Rough figures, taken from calculations and perturbed at random

Cl on C's site in 3C-SiC (F-43m) was studied in approximate DFT-HSE06, where its double donor level (2+/1+) above Ev equals 1.56 eV. An arsenic substitutional on nitrogen (AsN) in wurtzite aluminum nitride (P6_3mc) was studied in approximate DFT-HSE06 (remark: As_N can rearrange into a lower defect), where its triple donor level (3+/2+) above Ev equals 0.23 eV.